Q: What does ML-DFT-r2SCAN give for an AlCu electrode on Al2O3, interfacial oxygen 4.5 nm⁻² (remark: a learned potential made the glass; this method failed a lab check)?
A: The effective work function is 4.0 eV.